Compound & Space group & Theory & Enthalpy of formation [eV per atom] \\
\hline
K9Na7Se7S & Aea2, No. 41 & ML-DFT (r2SCAN) & -1.28 \\
ScPt5Si & P4/mmm, No. 123 & ML-DFT (r2SCAN) & -1.00 \\
Cu3Cd2Ge & P4132, No. 213 & ML-DFT (r2SCAN) & 0.04 \\
Sc2Rh3Zn & P-3m1 & ML-DFT (r2SCAN) & -0.92 \\
SnCr2(P2O7)2 & I-42m, No. 121 & ML-r²SCAN+U & -2.32 \\
La6AlInGe6 & P-1, No. 2 & ML-r²SCAN+rVV10 & -0.86 \\
Mg6Ge2Si & Immm, No. 71 & ML-hybrid DFT (HSE06) & -0.28 \\
KRbNaYSb2 & P-1, No. 2 & ML-r²SCAN+rVV10 & -0.80 \\